Estimates, from a fitted model

Table. ML-estimated bandgap [electron volts].
LuY2ClS4 is 2.63
Sr3In3N5 is 1.34
In0.52Ga0.48N is 1.80
AlBF2O3Sr is 7.76
Tm2Te4Mo0.05S0.95O14 is 3.79
Y3Te2NO is 1.75
SiNiSe (Pca21) is 0.61
PbS0.4Se0.6 is 0.27
Cu2WSe3O is 1.65
K2NbNiS4 is 1.74
Ti0.96Mg0.04O2 is 3.22
Ca0.2Cd3.8HgTe5 is 0.96
Ga0.44Sb1.56Te0.3 is 0.43
Rb8GePb2I16 is 2.17
K0.08Tl0.92Br is 2.89
Pr0.6La0.4N is 1.24